Neural-network predictions for known or invented materials:

a-Ge32Se58S10 | ML-r2SCAN+D3 (remark: a learned potential made the glass) | estimated gap without tail states 1.74 eV
amorphous Si85Mg10Y5 oxide | ML-r²SCAN (remark: a learned potential made the glass) | estimated gap with tail states 4.75 eV
a-La0.8Si0.2O1.328N0.181 | ML-r²SCAN (remark: a learned potential made the glass) | estimated gap with tail states 3.19 eV
a-Ge45Ga12Te25Se18 | ML-HSE06 (remark: a learned potential made the glass) | estimated gap without tail states 1.52 eV
a-Si0.89Sc0.11O1.228N0.478 | ML-HSE06 (remark: a learned potential made the glass) | estimated gap with tail states 4.41 eV
amorphous As29Si10Se27S34 | ML-HSE06 (remark: a learned potential made the glass) | estimated gap without tail states 2.63 eV
amorphous As57Sr33Y10 oxynitride with 7% N | ML-r²SCAN (remark: a learned potential made the glass) | estimated gap with tail states 3.27 eV
amorphous Ga67Al22Mg11 oxide | ML-r²SCAN (remark: a learned potential made the glass) | estimated gap with tail states 3.30 eV
amorphous Si80Ta20 oxynitride with 26% N | ML-r²SCAN (remark: a learned potential made the glass) | estimated gap with tail states 2.49 eV
amorphous Ge39S39Te22 | ML-HSE06 (remark: a learned potential made the glass) | estimated gap without tail states 1.84 eV
a-As31Ge8S49Se12 | ML-HSE06 (remark: a learned potential made the glass) | estimated gap without tail states 2.68 eV
amorphous 51Ta2O5–25Sc2O3–24Y2O3 (mol%) | ML-r²SCAN (remark: a learned potential made the glass) | estimated gap with tail states 3.87 eV
a-Si24As11Te65 | ML-HSE06 (remark: a learned potential made the glass) | estimated gap without tail states 1.63 eV
amorphous Ga5Sb3Te60Se32 | ML-r2SCAN+D3 (remark: a learned potential made the glass) | estimated gap without tail states 0.95 eV
a-S18Si16Se26Te40 | ML-HSE06 (remark: a learned potential made the glass) | estimated gap without tail states 1.80 eV
amorphous Sb75Ti25 oxynitride with 12% N | ML-r²SCAN (remark: a learned potential made the glass) | estimated gap with tail states 2.24 eV
a-Ge18Sb82 | ML-HSE06 (remark: a learned potential made the glass) | estimated gap without tail states 1.25 eV
amorphous As34Te66 | ML-r2SCAN+D3 (remark: a learned potential made the glass) | estimated gap without tail states 0.94 eV
amorphous Sb15Si6As71Te8 | ML-r2SCAN+D3 (remark: a learned potential made the glass) | estimated gap without tail states 1.19 eV
amorphous As41Si12S47 | ML-r2SCAN+D3 (remark: a learned potential made the glass) | estimated gap without tail states 2.02 eV
amorphous Al69La25S6 oxide | ML-HSE06 (remark: a learned potential made the glass) | estimated gap with tail states 5.36 eV
amorphous Sb16Ge24Se60 | ML-HSE06 (remark: a learned potential made the glass) | estimated gap without tail states 2.04 eV
amorphous Sb92Sr8 oxynitride with 40% N | ML-r²SCAN (remark: a learned potential made the glass) | estimated gap with tail states 1.94 eV
a-Si0.8Ti0.2O1.357N0.429 | ML-HSE06 (remark: a learned potential made the glass) | estimated gap with tail states 3.19 eV